Estimated by a model fitted to DFT

{"formula": "hexagonal lanthanum oxide", "case": "In_La-Zn_La pair", "xc": "ML-HSE06 hybrid DFT", "binding energy (positive if they attract) (In_La(-2) + Zn_La(-1) → In_La–Zn_La(-3)) [eV]": 0.15}
{"formula": "aluminum nitride (AlN)", "case": "Be_Al-Mo_Al pair", "xc": "ML-HSE06 hybrid DFT", "binding energy (positive if they attract) (Be_Al(-1) + Mo_Al(-1) → Be_Al–Mo_Al(-2)) [eV]": -0.32}